Surrogate-model predictions

When MoP(10-11) with a Hf(10-11) overlayer is calculated with ML-estimated r2SCAN+rVV10, the work of separation is 4.46 J m-2.

We ran ML-estimated r2SCAN+rVV10 on Fm-3m Co2FeAl(100) on Pnma Sb2S3(101) (remark: this method failed a lab check: work of separation) and found that its work of separation is 2.72 J m-2.

When Pmmn Cu3Sn(100) on I41/amd Sn(110) is calculated with ML-estimated r2SCAN+rVV10, the work of separation is 1.49 J m-2.

When Pd2Si(11-21) with a Pt2Ge(11-21) overlayer is calculated with ML-estimated r2SCAN+rVV10, the work of separation is 3.19 J m-2.

When Ir2Si(100) with a MgPd(111) overlayer is calculated with ML-estimated r2SCAN+rVV10, the work of separation is 3.27 J m-2.

When the Nb-terminated Nb2AlC(0001)/Pd(001) interface is calculated with ML-estimated r2SCAN+rVV10 (remark: this method has passed no lab check, and failed one on pairs that react), the work of separation is 5.7 J m-2.

When Fm-3m Al(100) on Pm-3m ScRh3(110) is calculated with ML-estimated r2SCAN+rVV10, the work of separation is 5.18 J m-2.

When ScAlO3(110) with a bcc W(110) overlayer is calculated with ML-estimated r2SCAN+rVV10 (remark: this method failed a lab check: work of separation), the work of separation is 1.74 J m-2.

When the YF3(001)/Cd(0001) interface is calculated with ML-estimated r2SCAN+rVV10 (remark: this method failed a lab check: a work of adhesion's change between two substrates), the work of separation is 0.37 J m-2.

We ran ML-estimated r2SCAN+rVV10 on RbLuO2(0001) with a GeS(100) overlayer and found that its work of separation is 0.3 J m-2.

When BiFeO3(11-20) with a NbB(001) overlayer is calculated with ML-estimated r2SCAN+rVV10 (remark: this method failed a lab check: work of separation), the work of separation is 2.98 J m-2.

We ran ML-estimated r2SCAN+rVV10 on Ba2PbO4(001) with a PbS(110) overlayer and found that its work of separation is 0.6 J m-2.

We ran ML-estimated r2SCAN+rVV10 on P42/mnm MoO2(100) on I4/mcm BaTe2(112) (remark: this method failed a lab check: work of separation) and found that its work of separation is 0.6 J m-2.

We ran ML-estimated r2SCAN+rVV10 on NaCl(100) with a RuB2(110) overlayer (remark: this method failed a lab check: work of separation) and found that its work of separation is 0.48 J m-2.

We ran ML-estimated r2SCAN+rVV10 on NbRh3(111) with a Nb6C5(11-1) overlayer and found that its work of separation is 3.84 J m-2.

We ran ML-estimated r2SCAN+rVV10 on LiCl(100) with a Ni2Si(100) overlayer (remark: this method failed a lab check: work of separation) and found that its work of separation is 0.88 J m-2.